Machine-learning estimates, not calculations

compound	method	remark	result
ZrW₂(110) (Fd3̄m)/Zr₅Si₃(101̄0) (P6₃/mcm)	estimated r2SCAN+rVV10	-	ideal work of separation (W_sep) 5.64 J/m^2
TiTe₂(0001) (P3̄m1)/TaSi₂(101̄0) (P6₄22)	estimated r2SCAN+rVV10	-	ideal work of separation (W_sep) 1.31 J/m^2
PrOI(001) (P4/nmm)/ZrSiO₄(110) (I4₁/amd)	estimated r2SCAN+rVV10	-	ideal work of separation (W_sep) 0.26 J/m^2
CuInO₂(011̄2) (R3̄m)/Si₃N₄(112̄0) (P6₃/m)	estimated r2SCAN+rVV10	-	ideal work of separation (W_sep) 1.52 J/m^2
P63/mcm Zr5Ge3(10-10) on P2/c ScTaO4(010)	estimated r2SCAN+rVV10	this method failed a lab check: work of separation	ideal work of separation (W_sep) 1.82 J/m^2
Ti₃AlC(100) (Pm3̄m)/TaP(001) (I4₁md)	estimated r2SCAN+rVV10	-	ideal work of separation (W_sep) 4.4 J/m^2
P63/mmc InGaO3(10-12) on Cmc21 Ag2GeS3(100)	estimated r2SCAN+rVV10	-	ideal work of separation (W_sep) 0.46 J/m^2
Pm-3m YMg(110) on Fm-3m Li3Sb(110)	estimated r2SCAN+rVV10	this method failed a lab check: work of separation	ideal work of separation (W_sep) 1.32 J/m^2
HoMg(100) (Pm3̄m)/HfO₂(100) (P4₂/nmc)	estimated r2SCAN+rVV10	this method failed a lab check: work of separation	ideal work of separation (W_sep) 2.03 J/m^2
NbP(001) (I4₁md)/Ca₂SnO₄(101) (Pbam)	estimated r2SCAN+rVV10	this method failed a lab check: work of separation	ideal work of separation (W_sep) 2.14 J/m^2
Hf(0001) in contact with NaCl(001) (rock salt type)	estimated r2SCAN+rVV10	this method failed a lab check: a work of adhesion's change between two substrates	separation work 0.54 J/m^2
Pd₃S(001) (Cmcm)/PbF₂(110) (Fm3̄m)	estimated r2SCAN+rVV10	this method failed a lab check: work of separation	ideal work of separation (W_sep) 0.95 J/m^2